ordered Ca2Si0.4Ge0.6Se4 (No. 26) by ML-r2SCAN+rVV10 → compression modulus 42.9 GPa
Heusler YPd2Sn by ML-DFT (r2SCAN) → compression modulus 117 GPa
BiInV2S6 (No. 64) by ML-DFT (r2SCAN) → compression modulus 53 GPa
ordered RuGe0.5Si0.5 (No. 225) by ML-DFT (r2SCAN) → compression modulus 258 GPa